Estimates for ideal, clean interfaces

film of Pt(111) (Fm-3m) on BaS3(101) (P-42_1m); ML-r2SCAN+rVV10 (remark: this method failed a lab check: work of separation); work of separation 1.4 J/m²
film of Sr3SiO5(101) (P4/ncc) on Y2GeO5(10-1) (C2/c); ML-r2SCAN+rVV10; work of separation 1.6 J/m²
film of Al2O3(100) (C2/m) on TlCl(110) (Pm-3m); ML-r2SCAN+rVV10; work of separation 0.6 J/m²
film of YGe3(010) (Cmcm) on Ta2B(001) (I4/mcm); ML-r2SCAN+rVV10; work of separation 4.3 J/m²
Pnma Ir2Si(001) on I4/mmm La2BiO2(101); ML-r2SCAN+rVV10; work of separation 1.9 J/m²
film of Ta2AlC(0001) (P6_3/mmc) on Cu2GeTe3(101) (Imm2); ML-r2SCAN+rVV10; work of separation 3.1 J/m²
film of CoAl(110) on rock salt-structured TaN(001); ML-r2SCAN+rVV10 (remark: this method has passed no lab check, and failed one on pairs that react); work of separation 3.1 J/m²
film of Co(10-10) (P6_3/mmc) on MgAg(110) (Pm-3m); ML-r2SCAN+rVV10; work of separation 2.8 J/m²
P4/mbm V3B2(110) on P63/mmc Ru(0001); ML-r2SCAN+rVV10; work of separation 5.8 J/m²
Pnma FeB(210) on I4/mmm Ba2ZnN2(001); ML-r2SCAN+rVV10 (remark: this method failed a lab check: work of separation); work of separation 1 J/m²
film of Y4C5(010) (Pbam) on CdS(11-20) (P6_3mc); ML-r2SCAN+rVV10 (remark: this method failed a lab check: work of separation); work of separation 1.8 J/m²
film of Cu(111) (Fm-3m) on InTe(110) (Fm-3m); ML-r2SCAN+rVV10; work of separation 1.6 J/m²